## Rh$_{12}$Ir$_{21}$Ni$_{4}$V$_{7}$ (No. 123)
ML-r2SCAN meta-GGA results
G-modulus: 180 GPa

## RbAcS2 (R-3m), (0001) surface, from the bulk band edges
ML-HSE06 hybrid DFT results
ionization potential: 2.9 eV

## amorphous Ge$_{22}$Sb$_{20}$Se$_{36}$Te$_{22}$
ML-HSE06 hybrid DFT results
remark: a learned potential made the glass
estimated E$_{gap}$ (excl. tail states): 1.6 eV

## amorphous P$_{2}$O$_{5}$-TeO$_{2}$ (47.1 mol% P$_{2}$O$_{5}$, balance TeO$_{2}$)
ML-r2SCAN meta-GGA results
remark: a learned potential made the glass
static dielectric constant ε$_{0}$: 12

## CrTiHf$_{2}$N$_{4}$ (No. 221), neutral N vacancy, nitrogen-rich environment
ML-r2SCAN meta-GGA results
formation energy: 2.4 eV

## amorphous Al$_{2}$O$_{3}$/B$_{2}$O$_{3}$-doped ZrO$_{2}$ (16.1 mol% Al$_{2}$O$_{3}$ and 3 mol% B$_{2}$O$_{3}$)
ML-r2SCAN with HSE06's shift results
remark: a learned potential made the glass; this method failed a lab check
estimated optical band gap (Tauc): 5.2 eV

## MoIr in contact with InGaAs$_{2}$(110)
ML-r2SCAN meta-GGA results
γ$_{int}$: 1.2 J/m²

## Sn$_{3}$Mg$_{2}$HfO$_{8}$ (No. 122)
ML-HSE06 hybrid DFT results
static ε$_{r}$: 14

## P$\bar{3}$m1 TeS$_{2}$(0001) with a P6$_{3}$/mmc GaS(0001) overlayer
ML-r2SCAN+rVV10 results
remark: this method failed a lab check
work per unit area to separate the interface into two free surfaces: 0.2 J/m²

## K2RhCl5 (Pnma), at 300 K
ML-r2SCAN+rVV10 results
isotopically pure κ$_{ph}$: 0.7 W m⁻¹ K⁻¹

## Hf₁₅TcO₃₂ (No. 1), (102̄) facet, from the bulk band edges
ML-r2SCAN meta-GGA results
ionization potential: 5.7 eV

## Sc2TiSnO6 (P-1)
ML-r2SCAN meta-GGA results
E$_{f}$: -3.1 eV per atom

## ZnV$_{4}$MgO$_{12}$ (No. 50)
ML-r2SCAN meta-GGA results
r2SCAN-calculated ε$_{inf}$: 4.0

## P$\bar{4}$m2 HgCdTe$_{2}$(001) [zincblende (100)]/Fd$\bar{3}$m Si(100) heterojunction
ML-r2SCAN+rVV10 with HSE06 band edges results
band offset VBM(HgCdTe$_{2}$) − VBM(Si): -0.1 eV

## ordered GeTe$_{0.5}$Se$_{0.5}$(100) surface (No. 6)
ML-r2SCAN meta-GGA results
ionization potential: 4.5 eV

## CrHgMg$_{2}$S$_{4}$ (No. 31)
ML-r2SCAN meta-GGA results
average lattice thermal conductivity κ$_{L}$ at 300 K without isotope scattering (Boltzmann transport equation, r2SCAN): 2.1 W m⁻¹ K⁻¹